Estimates, from a fitted model

Columns: ML-estimated formation energy [eV atom⁻¹]; ML-estimated thermal conductivity k [W/(m K)]; ML-estimated volume modulus [GPa]
(NH₄)₂PdBr₄ (P4/mmm, No. 123) is -0.50, 1.60, 13.6
AgAs₄ is 0.03, 1.43, 48.0
As₂PtO₆ is -1.17, 12.5, 171
AlC2 is 0.19, 49.3, 135
Cd₂Ni₇ is 0.00, 26.1, 145
HBrO₃ is -0.25, 1.47, 17.3
B₄PCl₉ is -0.96, 1.90, 7.3
In₃Bi₁₃O₂₄ is -1.31, 1.16, 71
Te₀.₃Zr₀.₇ClO₀.₄₃ is -2.28, 1.97, 32.5
K3AgTe2 is -0.97, 1.09, 16.3
Te₀.₈₃Se₀.₁₇ is -0.04, 1.29, 19.6
Cd₃Sb is -0.04, 27.4, 46.3
MoH4S2BrO8 is -1.22, 1.81, 18.7
Ga₂Co is -0.26, 34.8, 128
titanium orthosilicate (TiSiO₄) is -3.20, 6.1, 173
GePd₃F₁₀ is -1.86, 2.29, 42.4
Mg₂Fe₃SiP₃O₁₆ is -2.49, 3.75, 110
Fe₂SbP₃O₁₃ is -2.12, 4.50, 73
sodium hexafluorostannate (Na₂SnF₆) is -2.92, 3.46, 31.3
SbS₇ is -0.09, 1.46, 11.6
Zn2Zr3Se8 is -1.33, 1.41, 56
Al₃Sb₂Cl₁₅ is -1.45, 0.68, 9.1
Sc₂NiO₄ (Pnma, No. 62) is -3.11, 5.6, 172
GdSb₂ is -0.86, 8.0, 59